Predictions of a model fitted to DFT for real and hypothetical materials (not simulated directly)

ML-r2SCAN meta-GGA gives the (011) surface of Ta3PtN (space group Cmcm) an E_surf of 2.5 J/m².
ML-r2SCAN meta-GGA gives the (111) surface of Ca4Pt7Bi6 (space group Im-3m) an E_surf of 0.6 J/m².
ML-r2SCAN+rVV10 predicts that the (0001) surface of Pd2RhTe6 (space group P-31m) has an E_surf of 0.4 J/m².
ML-r2SCAN meta-GGA predicts that the (012) surface of MnCrSi (space group #62) has an E_surf of 2.0 J/m².
ML-r2SCAN meta-GGA predicts that the (111) surface of Sr16MoSi7O32 (space group P1) has an E_surf of 0.9 J/m².
ML-r2SCAN meta-GGA predicts that the (10-12) surface of AlSn2Cu3 (space group #194) has an E_surf of 0.9 J/m².
ML-r2SCAN meta-GGA predicts that the (001) surface of Au6Pd6Y (space group #71) has an E_surf of 1.2 J/m².
ML-r2SCAN meta-GGA predicts that the (331) surface of IrRhY2 (space group #225) has an E_surf of 1.6 J/m².
ML-r2SCAN meta-GGA gives the (20-1) surface of ZnK2SiTe4 (space group #15) an E_surf of 0.2 J/m².
ML-r2SCAN+rVV10 gives the (01-18) surface of Ra2S2Te3 (space group R-3m) an E_surf of 0.3 J/m².
ML-r2SCAN+rVV10 predicts that the (100) surface of ScOF (space group #198) has an E_surf of 1.2 J/m².
ML-r2SCAN meta-GGA gives the (0001) surface of SnCuTi4C2 (space group #187) an E_surf of 1.7 J/m².
ML-r2SCAN meta-GGA gives the (010) surface of TaIr2Si (space group #63) an E_surf of 2.3 J/m².
ML-r2SCAN+U gives the (10-10) surface of HgCuZnF6 (space group #163) an E_surf of 0.5 J/m².
ML-r2SCAN+rVV10 predicts that the (110) surface of NaLi3CuAuMg2 (space group Pmm2) has an E_surf of 0.7 J/m².
ML-r2SCAN+rVV10 predicts that the (0001) surface of Os3S8 (space group #148) has an E_surf of 1.1 J/m².
ML-r2SCAN meta-GGA predicts that the (110) surface of Cs10AsNO8Cl4 (space group #44) has an E_surf of 0.2 J/m².
ML-r2SCAN meta-GGA gives the (011) surface of SnZn3O4 (space group #14) an E_surf of 0.5 J/m².
ML-r2SCAN meta-GGA predicts that the (10-10) surface of Fe2ScSb3 (space group #194) has an E_surf of 0.7 J/m².
ML-r2SCAN meta-GGA predicts that the (102) surface of BeCu2MgO4 (space group #121) has an E_surf of 1.2 J/m².
ML-DFT (PBEsol) gives the (101) surface of Zn2BaSb2 (space group #62) an E_surf of 0.6 J/m².
ML-r2SCAN meta-GGA gives the (001) surface of Ti4TaC4 (space group #87) an E_surf of 1.9 J/m².
ML-r2SCAN meta-GGA gives the (001) surface of Be2LiNa2F7 (space group #113) an E_surf of 0.4 J/m².
ML-r2SCAN meta-GGA gives the (100) surface of Zn3Ag2Cu2 (space group #12) an E_surf of 1.1 J/m².
ML-r2SCAN meta-GGA predicts that the (11-4) surface of Ca3Sr2Si2N6 (space group #12) has an E_surf of 1.1 J/m².
ML-DFT (PBEsol) gives the (0001) surface of CuTi4N2S (space group P-6m2) an E_surf of 1.7 J/m².
ML-r2SCAN+rVV10 gives the (10-10) surface of ZnAt (space group #157) an E_surf of 0.2 J/m².
ML-r2SCAN meta-GGA predicts that the (001) surface of Hf8ZnCd3Ca4O24 (space group #26) has an E_surf of 1.3 J/m².
ML-r2SCAN meta-GGA predicts that the (121) surface of Y4CN (space group #74) has an E_surf of 1.1 J/m².
ML-r2SCAN meta-GGA predicts that the (112) surface of Co2Ge (space group #139) has an E_surf of 1.4 J/m².
ML-r2SCAN+rVV10 gives the (021) surface of LiRbO (space group #64) an E_surf of 0.4 J/m².
ML-r2SCAN+rVV10 predicts that the (01-12) surface of NbFrF6 (space group #148) has an E_surf of 0.2 J/m².